Rough figures, taken from calculations and perturbed at random

approximate HSE06 gives Co migration by the interstitial mechanism in C (space group Fd-3m) (diamond-cubic, charge +1, unpaired electrons: 2) an E_mig for 3D diffusion of 1.03 eV.
approximate HSE06 predicts that B on Si's site next to C on Si's site in 3C-SiC (space group F-43m) has an E_b for neutral pair from neutral constituents (isolated defects minus complex) of 0.33 eV.
approximate HSE06 predicts that the carbon-carbon pair (C_N–C_N) in hexagonal boron nitride has a transition level ε(-1/-2) measured from the VBM of 3.29 eV.
approximate HSE06 gives the hafnium-nitrogen pair (Hf_Zr–N_O) in monoclinic zirconia an E_b for Hf_Zr^× + N_O^•••• ⇌ (Hf_Zr–N_O)^•••• (isolated defects minus complex) of 0.28 eV.
approximate HSE06 predicts that In on Hf's site next to Si on Hf's site in monoclinic HfO2 (space group P21/c) (remark: some electrons of In_Hf–Si_Hf(-3) may be the host's own; some electrons of Si_Hf(-2) may be the host's own) has an E_b for In_Hf′ + Si_Hf′′ ⇌ (In_Hf–Si_Hf)′′′ (isolated defects minus complex) of -0.71 eV.
approximate r²SCAN gives interstitial nitrogen diffusion in monoclinic alumina (Al2O3) (space group C2/m) (θ-phase, q=-3) an E_mig along [0 1 0] of 0.81 eV.
approximate HSE06 predicts that the beryllium-silicon pair (Be_B–Si_As) in cubic boron arsenide has an E_b for Be_B′ + Si_As′ ⇌ (Be_B–Si_As)′′ (isolated defects minus complex) of -0.88 eV.
approximate HSE06 predicts that the copper-oxygen pair (Cu_Ga–O_As) in zinc-blende gallium arsenide (space group F-43m) has an E_b for neutral pair from neutral constituents (isolated defects minus complex) of 2.21 eV.
approximate HSE06 gives the silicon-tin pair (Si_Zn–Sn_Zn) in wurtzite zinc oxide (remark: Si_Zn–Sn_Zn(+4) may not be converged) a transition level ε(+4/+2) measured from the VBM of 1.39 eV.
approximate HSE06 predicts that an oxygen divacancy (V_O–V_O) in rhombohedral perovskite lanthanum aluminate has an E_b for neutral pair from neutral constituents (isolated defects minus complex) of 0.46 eV.
approximate HSE06 predicts that the magnesium-tin pair (Mg_In–Sn_In) in ZB indium phosphide has an E_b for Mg_In′ + Sn_In^• ⇌ (Mg_In–Sn_In)^× (isolated defects minus complex) of -0.18 eV.
approximate HSE06 predicts that the indium-vacancy pair (In_Zn–V_Se) in cubic zinc selenide has an E_b for neutral pair from neutral constituents (isolated defects minus complex) of 1.2 eV.
approximate HSE06 predicts that the germanium-germanium pair (Ge_Al–Ge_Al) in w-aluminum nitride has an E_b for Ge_Al′ + Ge_Al^• ⇌ (Ge_Al–Ge_Al)^× (isolated defects minus complex) of 0.6 eV.
approximate HSE06 predicts that the fluorine-tin pair (F_O–Sn_In) in bixbyite indium oxide (space group Ia-3) has an E_b for neutral pair from neutral constituents (isolated defects minus complex) of -0.82 eV.
approximate HSE06 gives the antimony-silicon pair (Sb_Ge–Si_Ge) in diamond-cubic germanium an E_b for p-type limit, E_F = E_v (isolated defects minus complex) of 0.07 eV.
approximate HSE06 gives Sn on Si's site next to Zr on Si's site in α-quartz SiO2 (space group P3221) (remark: the host may rearrange around Sn_Si–Zr_Si(-1)) an acceptor ionization energy (0/-1) of 5.85 eV.
approximate HSE06 predicts that the hafnium-vacancy pair (Hf_Ga–V_Ga) in monoclinic gallium oxide (remark: Hf_Ga–v_Ga can rearrange into a lower defect; v_Ga can rearrange into a lower defect) has an E_b for neutral pair from neutral constituents (isolated defects minus complex) of 3.57 eV.
approximate HSE06 gives the zinc-chromium pair (Zn_Si–Cr_i) in diamond cubic silicon (space group Fd-3m) an E_b for neutral pair from neutral constituents (isolated defects minus complex) of 2.89 eV.
approximate HSE06 gives Sn on Ga's site next to interstitial O in InGaZnO4 (space group P2/m) (an ordered alloy) an E_b for neutral pair from neutral constituents (isolated defects minus complex) of 0.77 eV.
approximate HSE06 predicts that F on O's site next to a vacancy of Mg in MgO (space group Fm-3m) has a donor ionization energy (+1/0) of 6.06 eV.
approximate HSE06 predicts that Be on Ga's site next to Si on Ga's site in wurtzite GaN (space group P63mc) has an E_b for p-type limit, E_F = E_v (isolated defects minus complex) of 0.44 eV.
approximate HSE06 predicts that the aluminum-aluminum pair (Al_Hf–Al_Zr) in monoclinic HZO (HfZrO4) (space group Pc) (alloy with ordered site occupancy) (remark: the host may rearrange around Al_Hf–Al_Zr(0)) has an E_b for neutral pair from neutral constituents (isolated defects minus complex) of 1 eV.
approximate r²SCAN predicts that H migration by the interstitial mechanism in Au (space group Fm-3m) (fcc) has an E_mig for 3D diffusion of 0.27 eV.
approximate HSE06 predicts that the arsenic-phosphorus pair (As_Si–P_Ge) in zinc-blende SiGe (alloy with ordered site occupancy) (remark: As_Si–P_Ge(+2) can rearrange into a lower defect; As_Si–P_Ge can rearrange into a lower defect) has an E_b for p-type limit, E_F = E_v (isolated defects minus complex) of -0.81 eV.
approximate HSE06 predicts that the carbon-titanium pair (C_S–Ti_Mo) in 2H-molybdenum disulfide (space group P63/mmc) has an E_b for C_S^× + Ti_Mo′′ ⇌ (C_S–Ti_Mo)′′ (isolated defects minus complex) of -0.16 eV.
approximate HSE06 gives the aluminum-aluminum pair (Al_Ge–Al_Ge) in α-quartz germanium dioxide a transition level ε(-1/-2) measured down from the CBM of 2.26 eV.
approximate HSE06 predicts that Ta on Sn's site next to a vacancy of Sn in rutile SnO2 (space group P42/mnm) (remark: the host may rearrange around Ta_Sn–v_Sn(0); Ta_Sn–v_Sn can rearrange into a lower defect; v_Sn(0) can rearrange into a lower defect; the host may rearrange around v_Sn(0); v_Sn can rearrange into a lower defect) has an E_b for neutral pair from neutral constituents (isolated defects minus complex) of 3.07 eV.